At the ML-r2SCAN+rVV10 level, Cs₄NpS₈Y₃ [Pc, no. 7] shows a shear modulus of 26 GPa.
According to ML-r2SCAN+rVV10, AsCuNSi₂ [P1, no. 1] has a bulk modulus of 97 GPa.